Task: estimate the ML-r2SCAN result for a-Ni71Fe14B15 (remark: a learned potential made the glass).
Answer: formation energy 0.0 eV/atom

Task: estimate the ML-r2SCAN result for triclinic Cs2NaAlGa2H12 (P1).
Answer: shear modulus 6 GPa

Task: estimate the ML-r2SCAN result for non-crystalline Si0.87Zr0.13O1.357N0.429 (remark: a learned potential made the glass).
Answer: static dielectric constant 6.2

Task: estimate the ML-r2SCAN result for Ba2Sr2BeO5 (Pmc21).
Answer: electronic permittivity 3.7